Machine-learning estimates for materials that may not exist:

formula; symmetry; theory; remark; result
interface of KNbO₃ with LaAl₀.₅In₀.₅O₃, (001) orientation, at the in-plane lattice constant of NaNbO₃; -; an ML model of a dielectric-dependent hybrid with spin–orbit coupling; this method failed a lab check; valence band offset Ev(KNbO₃) − Ev(LaAl₀.₅In₀.₅O₃) 0.05 eV
Bi(0001)–ZrO₂(210) (polar orthorhombic hafnia structure) interface; -; ML-r2SCAN+rVV10 with HSE06 band edges; -; φBn 2.22 eV
Sr₂Pd₄ZnAs₃; P4̄m2; ML-r2SCAN; -; predicted electronic band gap 0.00 eV
CaPH; P213; ML-r2SCAN; -; mh 0.67 m_0